# Properties predicted by machine learning for known or invented materials (not simulated directly)

With ML-r2SCAN meta-GGA, we obtain for ScBO3 [Pnma] a mean electron effective mass of 2.9 electron masses.
With ML-r2SCAN+rVV10, we obtain for GaBi<sub>3</sub>VTe<sub>8</sub> [R3m] (remark: without LO-TO splitting) a highest zone-center phonon frequency of 211 cm⁻¹.
With ML-r2SCAN+rVV10, we obtain for Ba<sub>2</sub>BeAsP [P2<sub>1</sub>/m] an estimated band gap of 0.78 eV.
Calculations on In<sub>0.66</sub>Zn<sub>0.25</sub>Mg<sub>0.09</sub>O<sub>1.33</sub> glass with ML-r2SCAN meta-GGA (remark: a learned potential made the glass) yield a static dielectric constant of 14.9.
Calculations on RbTiTlTeSeS [R3] with ML-r2SCAN+rVV10 yield a formation energy of -1.09 eV per atom.
Calculations on the (101) facet of Dy<sub>2</sub>O<sub>2</sub>Te [I4/mmm] (from the bulk band edges) with ML-r2SCAN meta-GGA (remark: 4f levels left out) yield an ionization potential of 3.42 eV.
Calculations on Tl<sub>3</sub>As<sub>2</sub>CrS<sub>6</sub> [C2/m] with ML-r2SCAN+rVV10 yield a mean electron effective mass of 0.58 electron masses.
Calculations on the Sn–Pd antisite pair in Pd<sub>3</sub>Sn<sub>2</sub>Se<sub>2</sub> [P2/m] (charge: 0) with ML-r2SCAN meta-GGA yield an energy to exchange two nearby atoms of 1.70 eV.
With ML-r2SCAN meta-GGA, we obtain for the (010) facet of La<sub>8</sub>IrSn<sub>2</sub> [C2/m] a work function of 2.88 eV.
With ML-r2SCAN meta-GGA, we obtain for Tm<sub>6</sub>Zr<sub>3</sub>Al<sub>2</sub>O<sub>17</sub> [Pc] (remark: without LO-TO splitting) a highest zone-center phonon frequency of 761 cm⁻¹.
With ML-r2SCAN meta-GGA, we obtain for MnPd<sub>6</sub>Zn<sub>3</sub> [P2<sub>1</sub>/m] an estimated band gap of 0.00 eV.
Calculations on the (11-21) facet of LaPtAu [P-62m] with ML-r2SCAN meta-GGA yield an adsorption energy of H by r2SCAN of -0.42 eV.